cubic WSnMg6S8(1 1 1) surface in F-43m, from the bulk band edges / ML-r²SCAN / ionisation energy 4.37 eV
cubic Sn2Pt(1 1 0) surface in Pa-3 / ML-r²SCAN / vacuum work function 4.39 eV
a-Co-Al-Ga-Zr (18 at.% Al, 12 at.% Ga and 8 at.% Zr, balance Co) / ML-r²SCAN (remark: a learned potential made the glass) / per-atom formation energy -0.13 eV/atom
monolayer SnO on Ti(0001) / ML-r2SCAN+rVV10 / unrelaxed W_sep 1.74 J/m²
hexagonal Ni2Ta3Th in P6/mmm / ML-r²SCAN / E_f -0.10 eV/atom
P42/mnm TaO2(110) on P63mc AlN(0001)A, fit 3 / ML-r2SCAN+rVV10 (remark: this method failed a lab check) / work of interfacial separation 2.97 J/m²
interface of PbZr0.25Ge0.75O3 with KTa0.75Sb0.25O3, (001) orientation, at the in-plane lattice constant of BiAl0.25Sc0.75O3 / an ML model of a dielectric-dependent hybrid + SOC (remark: this method failed a lab check) / conduction band offset Ec(KTa0.75Sb0.25O3) − Ec(PbZr0.25Ge0.75O3) -0.04 eV
interface of ZnSe with Zn0.375Mg0.625S0.875Se0.125, (110) orientation, at the in-plane lattice constant of Ge0.9375Sn0.0625 / ML-HSE06 + SOC (remark: this method failed a lab check) / valence band offset Ev(ZnSe) − Ev(Zn0.375Mg0.625S0.875Se0.125) 0.96 eV